This document contains no calculations or measurements, only machine-learned estimates of what each named method would give. Some random noise has been added.

Within the estimated HSE06 approximation, the pairwise binding energy for the P-on-C substitution directly beside As substituting for C in 4H-SiC (remark: all defects neutral) takes the value 0.7 eV.
For the neutral-state binding energy for ZnSe (F-43m) containing an extra Zn atom between lattice sites and the Cl-on-Se substitution as nearest neighbours, the estimated HSE06 value is 0.3 eV.
When Li on the La sublattice as a nearest neighbour of one Ga atom in place of a host Al atom in rhombohedral LaAlO3 is treated with estimated HSE06, the binding energy (cost of moving the two defects far apart, all species neutral) is 0.33 eV.
With estimated HSE06, the defect-pair binding energy (all species neutral, positive for attraction) for the 1NN complex of a single Pt interstitial with C at an interstitial site in bulk 2H-MoS2 is 1.9 eV.
Note on a pair of adjacent defects in HfSiO4 (I41/amd) comprising one Br atom in place of a host O atom and F at an interstitial site: neutral complex binding energy with estimated HSE06 is 4.8 eV.
The estimated HSE06 functional places the pairwise binding energy for the C_O substitutional defect next to a single Sc interstitial in Ga2O3 (remark: all defects neutral) at about 3.22 eV.
The pair binding energy that estimated HSE06 assigns to Bi at a site normally held by Zn immediately neighbouring Bi on the S sublattice in zinc-blende ZnS (remark: all defects neutral) is about 3.3 eV.
The table lists the estimated HSE06 pair binding strength (energy by which the neutral pair lies below its separate neutral constituents) for Be at a site normally held by Al and an interstitial Ru atom in adjacent positions in the rhombohedral LaAlO3 lattice as 4.2 eV.
Our estimated HSE06 estimate of the neutral-state binding energy for the Mg_Ga substitutional defect adjacent to a single Li atom replacing Zn in InGaZnO4 is 0.2 eV.
If you need the pairing energy (isolated neutral defects minus neutral pair, positive if bound) for the nearest-neighbour configuration of Ga occupying one Hf site and the C_i defect in hafnon, HfSiO4, estimated HSE06 gives 3.8 eV.
We report the estimated HSE06 pair binding energy (energy of the isolated neutral defects minus that of the neutral pair) for a single Sb atom replacing C directly beside Hf on a host lattice site in C (Fd-3m) as 0.84 eV.
This section concerns hexagonal La2O3 with one Li atom in an interstitial position sitting right next to interstitial Mn, whose pairing energy (isolated neutral defects minus neutral pair, positive if bound) in estimated HSE06 is about 1.3 eV.
As for a pair of adjacent defects in Ga2O3 (C2/m) comprising one Si atom in place of a host Ga atom and Br substituting for O, the binding energy (separated minus paired, all defects neutral) with estimated HSE06 comes out at -0.05 eV.
Note on the nearest-neighbour pair of H at an interstitial site and the Al vacancy in LaAlO3 (remark: all defects neutral): defect-pair binding energy with estimated HSE06 is about 5.91 eV.
For an interstitial Ni atom trapped at a vacant O site in ZrSiO4, the estimated HSE06 binding energy (cost of moving the two defects far apart, all species neutral) is about 3.6 eV.
Q: What is the estimated HSE06 defect binding energy (pair and separate parts all uncharged, positive means bound) for W at an interstitial site and one S atom in an interstitial position side by side in HfO2 (Pca21)? A: 4.96 eV.
Estimated HSE06 predicts the pair binding strength (energy by which the neutral pair lies below its separate neutral constituents) for Pt at an interstitial site directly beside the Cu-on-Ga substitution in GaAs to be 1.5 eV.
